O13Sr3Ta4 (space group P2_1, no. 4)
functional: ML-r2SCAN+rVV10
predicted band gap: 3.38 eV

BiScTe2 (space group P3m1, no. 156)
functional: ML-HSE
predicted band gap: 0.00 eV